Surrogate-model predictions

Q: What does ML-estimated DFT-HSE06 give for Mn on Hf's site next to Zr on Hf's site in monoclinic HfO2 in P21/c?
A: The binding energy Eb (Mn_Hf[2−] + Zr_Hf[0] → (Mn_Hf-Zr_Hf)[2−], positive means attraction) is 0.06 eV.